{"compound": "monoclinic C5H8N4O", "space_group": "P21/c, no. 14", "method": "ML-r2SCAN+rVV10", "predicted dE_g^dir/d ln V [eV]": 1.0}